A fitted model's guesses for materials that may not exist (not first-principles results)

ML-r2SCAN meta-GGA predicts that YOF (P-6m2) has a bulk modulus B0 of 149 GPa.
ML-r2SCAN with hybrid band edges gives 4H-SiC covered by La0.9Pr0.1O1.5 (remark: a learned potential made the glass; this method failed a lab check; 4f levels left out) an electron barrier height of 0.0 eV.